Surrogate-model predictions

Crystal	System	Functional	Result
4H-SiC	Cd on Si's site next to interstitial Ni	estimated HSE06	energy released by the reaction Cd_Si(0) + Ni_i(+1) → Cd_Si–Ni_i(+1) 1.27 eV
GaSb-I	first-neighbour pair formed by the I_Sb substitutional defect and the C-on-Sb substitution	surrogate HSE06	energy gain upon C_Sb(-1) + I_Sb(0) → C_Sb–I_Sb(-1) 0.27 eV